Machine-learning estimates, not calculations

ML-predicted r2SCAN predicts that Ca(i), q = +2 in Sc2O3 (bixbyite) has a long-range migration barrier of 1.83 eV.